ML-r2SCAN gives Na$_{2}$C$_{5}$NH$_{4}$SCl (Pc) a splitting between the lowest and second-lowest conduction bands of 0.03 eV.

ML-r2SCAN+rVV10 gives C7H14FNO2 (Cc) a splitting between the lowest and second-lowest conduction bands of 0.04 eV.

ML-r2SCAN predicts that NaAgIrF6 (P-31c) has a splitting between the lowest and second-lowest conduction bands of 0.04 eV.

ML-r2SCAN predicts that La$_{2}$SiO$_{2}$N$_{2}$ (Pnma) has a splitting between the lowest and second-lowest conduction bands of 0.06 eV.